{"formula": "Hf₃Ni₃O₁₁", "sg": "P6₃/mmc", "case": "(30-31)-oriented surface", "xc": "ML-r²SCAN", "electron work function [eV]": 6.16}
{"formula": "Sr3N2", "sg": "R-3c", "xc": "ML-r²SCAN", "remark": "without LO-TO splitting", "ω_max(Γ) [cm^-1]": 400}
{"formula": "amorphous Al44Si26B18Mg12 oxynitride with 28% N", "xc": "ML-r²SCAN+rVV10", "remark": "a learned potential made the glass", "formation energy per atom [eV per atom]": -2.44}
{"formula": "Au(100)/Li₂AgSb(110) interface", "xc": "ML-r²SCAN+rVV10 with HSE06 band edges", "remark": "this method failed a lab check", "Schottky barrier height for electrons [eV]": 0.92}
{"formula": "P-3m1 Li2CeP2(0001) on Cc Cu2SiSe3(010)", "xc": "ML-r²SCAN+rVV10 with HSE06 band edges", "VBO (Li₂CeP₂ relative to Cu₂SiSe₃) [eV]": -0.26}
{"formula": "Ge5TeS4", "sg": "R3m", "case": "(11-20) surface", "xc": "ML-r²SCAN+rVV10", "VBM depth below vacuum [eV]": 4.90}
{"formula": "AuLa₃Se₇Si", "sg": "P6₃", "xc": "ML-r²SCAN+rVV10", "B0 [GPa]": 61}
{"formula": "a-Ag₇Mg₂₂Se₇₁", "xc": "ML-r²SCAN+rVV10", "remark": "a learned potential made the glass", "mass density (ρ) [g/cm3]": 4.52}
{"formula": "SbSc₂Te", "sg": "R-3m", "xc": "ML-r²SCAN+rVV10", "E_f [eV per atom]": -1.26}
{"formula": "CuPt₅Zn₄", "sg": "P4/mmm", "xc": "ML-r²SCAN", "predicted band gap [eV]": 0.00}
{"formula": "Cu₂MnSiTe₄", "sg": "I-42m", "case": "Br replacing Te", "xc": "ML-r²SCAN+rVV10 with HSE06 band edges", "remark": "further charges may be stable", "(−1/0) charge transition level above the VBM [eV]": 1.10}
{"formula": "Rh(001) bonded to Si-ended W₅Si₃(110)", "xc": "ML-r²SCAN+rVV10", "remark": "this method failed a lab check", "ideal work of separation (W_sep) [J/m^2]": 4.88}
{"formula": "Bi₂Al₄O₉(010) on a Si(110) substrate, fit 4", "xc": "ML-r²SCAN+rVV10 with HSE06 band edges", "VBO (Bi₂Al₄O₉ relative to Si) [eV]": -2.49}
{"formula": "MnPt(110)/Cu₃TaS₄(110) interface", "xc": "ML-r²SCAN+rVV10 with HSE06 band edges", "remark": "this method failed a lab check", "Schottky barrier height for electrons [eV]": 1.34}
{"formula": "CaSnO3/LaSc0.5Y0.5O3 on SrHfO3(001)", "xc": "an ML model of a dielectric-dependent hybrid+SOC", "remark": "this method failed a lab check", "CBO (LaSc₀.₅Y₀.₅O₃ relative to CaSnO₃) [eV]": 2.86}
{"formula": "AgGa₃Te₅", "sg": "P2₁3", "case": "(100)-oriented surface, from the bulk band edges", "xc": "ML-HSE06", "VBM depth below vacuum [eV]": 5.44}
{"formula": "BeHgSb₄Si₂", "sg": "I-4", "case": "Si-on-Be antisite defect", "xc": "ML-HSE06", "remark": "further charges may be stable", "(0/+1) charge transition level above the VBM [eV]": 0.68}
{"formula": "BY", "sg": "Cmcm", "case": "(010)-oriented surface", "xc": "an ML model of the study of adsorption in HSE06 (starting from r²SCAN's structures)", "energy of hydrogen adsorption with the Heyd–Scuseria–Ernzerhof (HSE06) functional [eV]": -0.91}
{"formula": "InAs/Al0.5Ga0.5As0.25Sb0.75 on In0.25Ga0.75As(001)", "xc": "ML-HSE06+SOC", "remark": "this method failed a lab check", "VBO (InAs relative to Al₀.₅Ga₀.₅As₀.₂₅Sb₀.₇₅) [eV]": -0.34}
{"formula": "In₈Se₂₂W₇", "sg": "P-6", "xc": "ML-HSE06", "predicted band gap [eV]": 1.13}
{"formula": "Sr(111) on ZrO2-ended BaZrO3(001) (cubic perovskite structure)", "xc": "ML-r²SCAN+rVV10", "remark": "this method failed a lab check", "ideal work of separation (W_sep) [J/m^2]": 1.17}
{"formula": "P42/mnm TaO2(100) on Cmce KO(111)", "xc": "ML-r²SCAN+rVV10 with HSE06 band edges", "remark": "this method failed a lab check", "Schottky barrier height for electrons [eV]": 3.44}
{"formula": "MgPdPtZn", "sg": "F-43m", "case": "(110)-oriented surface", "xc": "ML-RPBE", "adsorption energy of atomic nitrogen at the GGA-RPBE level [eV]": 1.18}
{"formula": "CaO₅Ti₂", "sg": "Pmmn", "case": "Sr replacing Ca", "xc": "an ML model of the study of a defect (r²SCAN, against HSE06's band edges)", "remark": "further charges may be stable", "ΔEf of the defect at midgap under optimal growth conditions for its formation [eV]": 0.11}